ML-r2SCAN with HSE06 band edges predicts that antisite Bi on the Eu sublattice in EuBi2O4Br [P4/mmm, no. 123] (in the growth limit that most favours this defect) (remark: further charges may be stable) has a formation energy with the Fermi level at midgap of 0.46 eV. ML-r2SCAN with HSE06 band edges gives Al on Mg's site in MgZnO2 [R-3m] (in the growth that favours it most) (remark: further charges may be stable) a formation energy with the Fermi level at midgap of -0.30 eV. an ML model of the study of a defect (r2SCAN, against HSE06's band edges) predicts that N at an interstitial site in Ba4In6O13 [Iba2, no. 45] (remark: further charges may be stable) has a ΔH_f of the defect at E_F = E_VBM + E_g/2 in its most favorable growth limit of 4.04 eV. ML-r2SCAN with HSE06 band edges gives Zn on Cu's site in Cu2CdSiSeS3 [Cm] (in the growth that favours it most) (remark: further charges may be stable) a formation energy with the Fermi level at midgap of 0.66 eV. ML-r2SCAN with HSE06 band edges gives a native Ba interstitial in Ba2PbO3 [P213, no. 198] (in the growth limit that most favours this defect) (remark: further charges may be stable) a formation energy with the Fermi level at midgap of 2.97 eV. ML-r2SCAN with HSE06 band edges gives a substitutional Al impurity at the Ir site in Zr3Si2Ir4Pb9Se27 [C2, no. 5] (in the growth limit that most favours this defect) (remark: further charges may be stable) a formation energy with the Fermi level at midgap of 0.33 eV. ML-r2SCAN with HSE06 band edges gives a substitutional C impurity at the Sb site in ordered GaSb0.125As0.875 [F-43m, no. 216] (in the growth limit that most favours this defect) (remark: further charges may be stable) a formation energy with the Fermi level at midgap of 0.96 eV. ML-r2SCAN with HSE06 band edges predicts that Ba on Ag's site in KAg3O2 [Ibam] (in the growth that favours it most) (remark: further charges may be stable) has a formation energy with the Fermi level at midgap of 1.99 eV. ML-r2SCAN with HSE06 band edges gives a substitutional Li impurity at the Zn site in ZnO [P63mc, no. 186] (in the growth limit that most favours this defect) (remark: further charges may be stable) a formation energy with the Fermi level at midgap of 0.78 eV. ML-r2SCAN+rVV10 with HSE06 band edges gives Al on Mg's site in MgCd2Se2S [Cmc21] (in the growth that favours it most) (remark: further charges may be stable) a formation energy with the Fermi level at midgap of -0.61 eV. ML-r2SCAN with HSE06 band edges predicts that an Er vacancy defect in TbErLi2S4 [P42/m, no. 84] (in the growth limit that most favours this defect) (remark: further charges may be stable) has a formation energy with the Fermi level at midgap of 2.15 eV. ML-r2SCAN with HSE06 band edges predicts that an O vacancy defect in sillenite Bi12GeO20 (in the growth limit that most favours this defect) (remark: further charges may be stable) has a formation energy with the Fermi level at midgap of 0.35 eV. an ML model of the study of a defect (r2SCAN, against HSE06's band edges) predicts that a substitutional Cl impurity at the Te site in TeSO4 [Cc, no. 9] (remark: further charges may be stable) has a ΔH_f of the defect at E_F = E_VBM + E_g/2 in its most favorable growth limit of 2.05 eV. ML-r2SCAN with HSE06 band edges gives a substitutional Al impurity at the Be site in Be3Si2O7 [P21, no. 4] (in the growth limit that most favours this defect) (remark: further charges may be stable) a formation energy with the Fermi level at midgap of 0.32 eV. ML-r2SCAN with HSE06 band edges gives a substitutional O impurity at the Cl site in YSeCl [P21/m, no. 11] (in the growth limit that most favours this defect) (remark: further charges may be stable) a formation energy with the Fermi level at midgap of 0.80 eV. ML-r2SCAN+rVV10 with HSE06 band edges predicts that antisite In on the Ga sublattice in BiIn2GaSe6 [P21/m, no. 11] (in the growth limit that most favours this defect) (remark: further charges may be stable) has a formation energy with the Fermi level at midgap of 0.19 eV. ML-r2SCAN with HSE06 band edges gives a substitutional Ca impurity at the In site in CuZn3InS5 [P1, no. 1] (in the growth limit that most favours this defect) (remark: further charges may be stable) a formation energy with the Fermi level at midgap of 0.87 eV. ML-r2SCAN with HSE06 band edges gives a native B interstitial in LaBS3 [P21/m, no. 11] (in the growth limit that most favours this defect) (remark: further charges may be stable) a formation energy with the Fermi level at midgap of 1.93 eV. ML-r2SCAN+rVV10 with HSE06 band edges predicts that a Sb vacancy defect in GaAl2Sb3 [Cc, no. 9] (in the growth limit that most favours this defect) (remark: further charges may be stable) has a formation energy with the Fermi level at midgap of 2.80 eV. ML-r2SCAN with HSE06 band edges predicts that F on Se's site in AgGaSe2 [I-42d] (in the growth that favours it most) (remark: further charges may be stable) has a formation energy with the Fermi level at midgap of 1.32 eV. an ML model of the study of a defect (r2SCAN+rVV10, against HSE06's band edges) gives a substitutional Ni impurity at the Cu site in ordered CuGaTe1.5S0.5 [C2, no. 5] (remark: further charges may be stable) a ΔH_f of the defect at E_F = E_VBM + E_g/2 in its most favorable growth limit of 0.57 eV. ML-r2SCAN with HSE06 band edges gives an O vacancy defect in CuH30C23N4O8 [Pc, no. 7] (in the growth limit that most favours this defect) (remark: further charges may be stable) a formation energy with the Fermi level at midgap of 1.41 eV. an ML model of the study of a defect (r2SCAN, against HSE06's band edges) gives interstitial Bi in Hf2N2Po [P42/nmc] (remark: further charges may be stable) a ΔH_f of the defect at E_F = E_VBM + E_g/2 in its most favorable growth limit of 4.32 eV. ML-r2SCAN with HSE06 band edges gives interstitial Cd in Cd2(SeO4)(OH)2 [C2/c] (in the growth that favours it most) (remark: further charges may be stable) a formation energy with the Fermi level at midgap of 0.84 eV. ML-r2SCAN with HSE06 band edges predicts that antisite As on the Gd sublattice in Gd2AsO5 [P4/n, no. 85] (in the growth limit that most favours this defect) (remark: further charges may be stable) has a formation energy with the Fermi level at midgap of 1.38 eV. an ML model of the study of a defect (r2SCAN, against HSE06's band edges, with one trapped carrier's self-interaction removed) predicts that interstitial H in Ca4Ta2O9 [P-3c1] (remark: further charges may be stable) has a ΔH_f of the defect at E_F = E_VBM + E_g/2 in its most favorable growth limit of 0.97 eV. an ML model of the study of a defect (r2SCAN+rVV10, against HSE06's band edges, with one trapped carrier's self-interaction removed) gives a substitutional N impurity at the Se site in RbYSe2 [R-3m, no. 166] (remark: further charges may be stable) a ΔH_f of the defect at E_F = E_VBM + E_g/2 in its most favorable growth limit of 1.38 eV. ML-r2SCAN+rVV10 with HSE06 band edges predicts that a substitutional Mg impurity at the Bi site in La10GeBi3S21 [P1, no. 1] (in the growth limit that most favours this defect) (remark: further charges may be stable) has a formation energy with the Fermi level at midgap of 0.41 eV. ML-r2SCAN with HSE06 band edges gives Cr on Cu's site in CuCrO2 [P63/mmc] (in the growth that favours it most) (remark: further charges may be stable) a formation energy with the Fermi level at midgap of 3.51 eV. ML-r2SCAN with HSE06 band edges predicts that a substitutional Mn impurity at the B site in Pb2(BO3)Br [P321, no. 150] (in the growth limit that most favours this defect) (remark: further charges may be stable) has a formation energy with the Fermi level at midgap of 1.16 eV. ML-r2SCAN with HSE06 band edges predicts that antisite P on the Al sublattice in YAl7P8 [Cm, no. 8] (in the growth limit that most favours this defect) (remark: further charges may be stable) has a formation energy with the Fermi level at midgap of 1.58 eV. an ML model of the study of a defect (r2SCAN, against HSE06's band edges) predicts that Co on Mn's site in Y4Mn4O11 [P1] (remark: further charges may be stable) has a ΔH_f of the defect at E_F = E_VBM + E_g/2 in its most favorable growth limit of 0.34 eV.